Task: estimate the ML-r2SCAN+rVV10 shifted to the HSE06 gap result for RbK2GaAs2 [No. 72].
Answer: direct absorption onset at α = 1 μm⁻¹ 1.5 eV

Task: estimate the ML-r2SCAN result for TaNbIr2Ge2 [No. 6] (evaluated at temperature T = 300 K).
Answer: κ_lat 24 W m-1 K-1

Task: estimate the ML-r2SCAN+rVV10 result for Pnma YScO3(001) grown on R3m Ga3PO7(11-20).
Answer: interface dipole -1.2 eV

Q: What does ML-HSE06 give for Gd3V4AuO12 [No. 148]?
A: The ρ_calc is 7.7 g/cc.

Task: estimate the ML-r2SCAN+U result for CoLa2O4 [No. 72].
Answer: C11 225 GPa

Q: What does ML-r2SCAN give for CoRh2Au [I-4m2]?
A: The vl is 4.8 km/s.

Q: What does ML-r2SCAN+rVV10 give for LiPuAl2H8 [No. 60]?
A: The centroid of the phonon DOS is 803 cm⁻¹.

Q: What does ML-r2SCAN+rVV10 give for InLaSe2 [No. 140]?
A: The ρ_calc is 6.0 g/cc.